These calculated values have been blurred a little, so none is exact.

The binding energy of the complex for neutral pair from neutral constituents (energy cost of separating the pair) that approximate HSE assigns to a Cl_O-Y_Zr pair in monoclinic ZrO₂ (P2₁/c, #14) is 5.54 eV.
Applied to a C_N-Ca_Ga pair in hexagonal GaN, approximate HSE gives the binding energy of the complex for neutral pair from neutral constituents (energy cost of separating the pair) as about 0.5 eV.
Applied to As on Si's site next to interstitial H in α-quartz SiO2 (P3221), approximate HSE gives the binding energy of the complex for neutral pair from neutral constituents (energy cost of separating the pair) as about 5.14 eV.
For an O_As-Hᵢ pair in ZB GaAs, the approximate HSE binding energy of the complex for neutral pair from neutral constituents (energy cost of separating the pair) is about 2.95 eV.
For Ti on Ga's site next to interstitial H in beta-Ga2O3 (C2/m), we find the approximate HSE binding energy of the complex for neutral pair from neutral constituents (energy cost of separating the pair) to be -0.15 eV.
System: a La_Sr-V_O pair in antiferrodistortive TiSrO₃ (remark: sensitive to the host's soft mode; the perfect host can distort, which the reference lacks); functional: approximate HSE; binding energy of the complex for neutral pair from neutral constituents (energy cost of separating the pair): about -0.25 eV.
As for a Be_In-C_P pair in zinc-blende InP, the binding energy of the complex for neutral pair from neutral constituents (energy cost of separating the pair) with approximate HSE comes out at -0.07 eV.
The approximate HSE prediction for the binding energy of the complex for neutral pair from neutral constituents (energy cost of separating the pair) of Ca on Al's site next to Sc on Al's site in wurtzite AlN (P63mc) is about -0.38 eV.
The predicted binding energy of the complex for neutral pair from neutral constituents (energy cost of separating the pair) for an Au_Si-Bi_Si pair in diamond cubic Si, using approximate HSE, is about 1.61 eV.
For the binding energy of the complex for neutral pair from neutral constituents (energy cost of separating the pair) for a Ge_Ga-Ti_Ga pair in beta-Ga₂O₃, the approximate HSE value is about -0.38 eV.
For an As_C-Si_C pair in diamond (C), the binding energy of the complex for neutral pair from neutral constituents (energy cost of separating the pair) expected from approximate HSE is -1.87 eV.
Note that the approximate HSE binding energy of the complex for neutral pair from neutral constituents (energy cost of separating the pair) for a C_Ge-P_Ge pair in diamond-cubic Ge (Fd3̄m, #227) is -0.52 eV.
Within the approximate HSE approximation, the binding energy of the complex for neutral pair from neutral constituents (energy cost of separating the pair) for C on Ge's site next to Sn on Ge's site in diamond-cubic Ge (Fd-3m) takes the value about 0.9 eV.
The approximate HSE functional places the binding energy of the complex for neutral pair from neutral constituents (energy cost of separating the pair) for Ga on Si's site next to interstitial Ni in diamond cubic Si (Fd-3m) at 0.69 eV.
Within approximate HSE, the binding energy of the complex for neutral pair from neutral constituents (energy cost of separating the pair) for a C_O-Hf_Zr pair in monoclinic ZrO₂ comes to -0.2 eV.
The approximate HSE functional places the binding energy of the complex for neutral pair from neutral constituents (energy cost of separating the pair) for a Sn_Ge-Sn_Ge pair in diamond-cubic Ge (Fd3̄m, #227) at 0.03 eV.
